formula	functional	remark	unrelaxed work of adhesion [J/m2]
Ti₃Ir deposited on a-HfSiO₄	ML-DFT-r2SCAN	a learned potential made the glass	2.8
crystalline OsLa deposited on a-SiO₂	ML-DFT-r2SCAN	a learned potential made the glass	2.4
Cu₃Ga deposited on a-Al₂O₃, with 2 interfacial O atoms per nm²	ML-DFT-r2SCAN	a learned potential made the glass	1.7
TiTl deposited on a-HfO₂, with 2 interfacial O atoms per nm²	ML-DFT-r2SCAN	a learned potential made the glass	2.5
NiAu deposited on a-ZrO₂	ML-DFT-r2SCAN	a learned potential made the glass	1.0
crystalline Ta3ZrC4 on amorphous Al2O3	ML-DFT-r2SCAN	a learned potential made the glass	1.4
largely disordered Ni3Hf on amorphous HfSiO4 with 7 O/nm² between them	ML-DFT-r2SCAN	a learned potential made the glass	2.4
crystalline W₃Si deposited on a-ZrO₂	ML-DFT-r2SCAN	a learned potential made the glass	2.6